Estimates, from a fitted model

ML-estimated band gap energy [eV]
Ir0.56Sn0.44O2, 1.15
K2NaAlCl6, 6.84
TmOBr0.99Cl0.01, 5.63
Zn0.8Mn0.2Ga2Se4, 2.41
Ag0.06Cu2.94SbSe3, 1.03
Ir2Pb3S3, 0.57
Cu2BaSnS3.95Se0.05, 2.00
GdCdO3, 3.56
BaNd2MgSe5 (I4/mcm, tetragonal), 2.02
Cu0.045Li0.135HfSe2, 1.18
Tl0.04Mg0.96F2, 10.16
Rb2Mg3S4, 4.33
CsInSnS4, 2.77
NaC3N4H6Cl, 5.28
MgGa2Te4, 1.80
Fe2.7Ni0.3O4, 1.95
CaKS3Bi, 1.70
Ba2SmScTe5, 1.03
K0.94Rb0.06GeAsS5 (Pbam, orthorhombic), 2.38
Ga0.8Sb1.2Te0.3, 0.43
Ce0.96Ba0.04Co4P12, 0.19
Sc0.06Tb0.94N, 1.44
CsTbGeS4, 3.22
Ge0.8Te0.2S, 2.18